{"formula": "B2AsP", "sg": "I-42d", "case": "interstitial H", "xc": "an ML model of the study of a defect (r2SCAN+rVV10, against HSE06's band edges)", "remark": "further charges may be stable", "defect's formation energy in mid-gap, under the growth that favours it [eV]": 3.15}
{"formula": "rhombohedral Rh3TbAu2As4", "sg": "R-3m", "case": "neutral V(Tb) center, Tb-rich", "xc": "ML-DFT (r2SCAN)", "formation energy [eV]": 4.20}
{"formula": "AlAs0.875Sb0.125/In0.875Ga0.125Sb on In0.4375Ga0.5625P(001)", "xc": "ML-HSE06 + spin-orbit coupling", "remark": "this method failed a lab check", "electron barrier from the first layer into the second [eV]": -0.36}
{"formula": "cubic ScPd2In", "sg": "Fm-3m", "case": "(110) facet", "xc": "ML-DFT (r2SCAN)", "adsorption energy of H by r2SCAN [eV]": -0.47}
{"formula": "a-ZrO2–TiO2–La2O3 (62.6 mol% ZrO2, 25.7 mol% TiO2, 11.7 mol% La2O3)", "xc": "ML-r2SCAN+rVV10", "remark": "a learned potential made the glass", "density [g/cm³]": 5.37}
{"formula": "ML ZrS2 in contact with 1T-TaS2", "xc": "ML-r2SCAN+rVV10", "unrelaxed work of separation [J/m²]": 0.25}
{"formula": "α-Ga2O3(0001) contacted by Os", "xc": "ML-r2SCAN with HSE06 band edges", "remark": "this method failed a lab check", "electron barrier [eV]": 1.31}
{"formula": "4H-SiC with an amorphous Al0.9Sn0.1O1.55 overlayer", "xc": "ML-r2SCAN with hybrid band edges", "remark": "a learned potential made the glass; this method failed a lab check", "electron barrier [eV]": 0.07}
{"formula": "c-BN(110) contacted by Pd2B", "xc": "ML-DFT (r2SCAN)", "interface energy [J/m²]": 3.75}
{"formula": "Cs5KNbTe5", "sg": "P-4m2", "xc": "ML-r2SCAN+rVV10", "remark": "without LO-TO splitting", "highest zone-center phonon frequency [cm-1]": 206}
{"formula": "tetragonal ScAsGe2", "sg": "I4/mmm", "case": "(101) facet", "xc": "an ML model of the study of adsorption in HSE06 (starting from r2SCAN's structures)", "adsorption energy of CO by HSE06 [eV]": -0.64}
{"formula": "SrNiCr2O8", "sg": "P-3m1", "xc": "ML-r2SCAN+U", "hole mass [m_e]": 2.50}
{"formula": "rhombohedral Ba2Ti7O16", "sg": "R-3", "xc": "ML-DFT (r2SCAN)", "remark": "without LO-TO splitting", "highest zone-center phonon frequency [cm-1]": 799}
{"formula": "monoclinic BeAlSiO3N", "sg": "P21/m", "xc": "ML-DFT (r2SCAN)", "electronic permittivity by r2SCAN": 3.05}
{"formula": "orthorhombic BaCu4Ag", "sg": "Cmmm", "xc": "ML-DFT (r2SCAN)", "phonon-limited resistivity at 300 K [μΩ cm]": 17.0}
{"formula": "PtRh deposited on amorphous Al2O3", "xc": "ML-DFT (r2SCAN)", "remark": "a learned potential made the glass", "unrelaxed work of separation [J/m²]": 1.26}
{"formula": "junction between In0.5625Ga0.4375As0.1875P0.8125 and Zn0.75Mg0.25S0.5625Se0.4375 grown on GaAs(001)", "xc": "ML-HSE06 + spin-orbit coupling", "remark": "this method failed a lab check", "electron barrier from the first layer into the second [eV]": 0.27}
{"formula": "fcc Pt(100) on a tetragonal XeIF7(001) substrate", "xc": "ML-r2SCAN+rVV10 with HSE06 band edges", "remark": "this method failed a lab check", "electron barrier [eV]": 0.70}
{"formula": "rhombohedral MnPd3O8", "sg": "R-3m", "xc": "ML-DFT (r2SCAN)", "hole mass [m_e]": 5.6}
{"formula": "Co51Mg22Fe18Ta9 metallic glass", "xc": "ML-DFT (r2SCAN)", "remark": "a learned potential made the glass", "density [g/cm³]": 7.60}
{"formula": "tetragonal NbAs(001) on a monoclinic Ba2Bi2O5(100) substrate", "xc": "ML-r2SCAN+rVV10 with HSE06 band edges", "remark": "this method failed a lab check", "electron barrier [eV]": 0.76}
{"formula": "orthorhombic ordered Mg0.4Zn0.6B12C2", "sg": "Fmm2", "xc": "ML-TASK", "predicted band gap [eV]": 1.91}
{"formula": "Tb2Mg3Te2S8", "sg": "R-3m", "case": "(10-14) surface", "xc": "ML-r2SCAN+rVV10", "remark": "4f levels left out", "ionization energy [eV]": 4.93}
{"formula": "orthorhombic ordered Sr1.5Ca0.5HfO4", "sg": "Pbam", "case": "V(O) migration, ion charge: -2, path: the easiest", "xc": "ML-r2SCAN on a learned potential's paths", "migration barrier [eV]": 0.65}
{"formula": "a-C33N30Si26O11 (2.639 g/cc)", "xc": "ML-r2SCAN+rVV10", "remark": "a learned potential made the glass", "Young's modulus [GPa]": 196}
{"formula": "largely disordered Fe3Nb deposited on amorphous HfO2", "xc": "ML-DFT (r2SCAN)", "remark": "a learned potential made the glass", "unrelaxed work of separation [J/m²]": 3.09}
{"formula": "tetragonal Ir3Si(001) on an OsO2(100) (Pca21) substrate", "xc": "ML-r2SCAN+rVV10 with HSE06 band edges", "remark": "this method failed a lab check", "electron barrier [eV]": 0.64}
{"formula": "hexagonal rhenium (Re)", "sg": "P63/mmc", "case": "dilute Pt dopant", "xc": "ML-DFT (r2SCAN)", "heat of solution from its element [eV]": -0.38}
{"formula": "tetragonal SrFeSF", "sg": "P4/nmm", "xc": "ML-GW (G₀W₀@r2SCAN)", "predicted band gap [eV]": 1.13}
{"formula": "orthorhombic Mn5Si", "sg": "Cmmm", "case": "(010) facet", "xc": "ML-DFT (r2SCAN)", "adsorption energy of N by r2SCAN [eV]": -1.86}
{"formula": "ZnHfN2", "sg": "Pna21", "case": "Li on Zn's site", "xc": "ML-DD-RSH-CAM", "remark": "further charges may be stable", "transition level above valence band (0/-1) [eV]": 0.71}
{"formula": "monolayer GaSe on Ti2CCl2", "xc": "ML-r2SCAN+rVV10", "unrelaxed work of separation [J/m²]": 0.23}